Estimated by a model fitted to DFT

- Fm-3m Co(111) on Fm-3m NaI(100): ML-r2SCAN+rVV10 (remark: this method failed a lab check: work of separation) work of separation 0.6 J/m²
- tetragonal Ba$_2$Nb$_5$O$_9$(001)/hexagonal MnAs(10$\bar{1}$0) interface: ML-r2SCAN+rVV10 work of separation 0.8 J/m²
- Pm-3m CsAu(100) on R-3m KLaS2(10-14): ML-r2SCAN+rVV10 work of separation 0.4 J/m²
- tetragonal CrO$_2$(100)/hexagonal Li$_3$As(10$\bar{1}$1) interface: ML-r2SCAN+rVV10 (remark: this method failed a lab check: work of separation) work of separation 1.6 J/m²
- Sc(0001) bonded to monazite-type LaPO$_4$(010): ML-r2SCAN+rVV10 (remark: this method failed a lab check: a work of adhesion's change between two substrates) work of separation 1.1 J/m²
- rutile-type IrO$_2$(101)/monoclinic Te$_2$O$_5$(10$\bar{1}$) interface: ML-r2SCAN+rVV10 (remark: this method failed a lab check: work of separation) work of separation 2.2 J/m²
- cubic ScPt(110)/rhombohedral CsICl$_2$(10$\bar{1}$1) interface: ML-r2SCAN+rVV10 (remark: this method failed a lab check: work of separation) work of separation 2.1 J/m²
- orthorhombic IrSi(011)/tetragonal Sn(101) interface: ML-r2SCAN+rVV10 work of separation 1.9 J/m²
- tetragonal AgInSe$_2$(103)/hexagonal LiO(0001) interface: ML-r2SCAN+rVV10 work of separation 0.5 J/m²
- Sr(001) bonded to Ti-terminated tetragonal perovskite-type PbTiO$_3$(100): ML-r2SCAN+rVV10 (remark: this method failed a lab check: a work of adhesion's change between two substrates) work of separation 2 J/m²
- tetragonal Ta$_2$B(101)/face-centered cubic Ag(111) interface: ML-r2SCAN+rVV10 work of separation 2.7 J/m²
- P-62m Pd2Ge(11-21) on I4122 CdAs2(110): ML-r2SCAN+rVV10 (remark: this method failed a lab check: work of separation) work of separation 1.3 J/m²